Machine-learning estimates, not calculations

Calculations on interstitial vanadium diffusion in monoclinic hafnium oxide (q=+3) with ML-estimated HSE yield a migration barrier of 2.62 eV.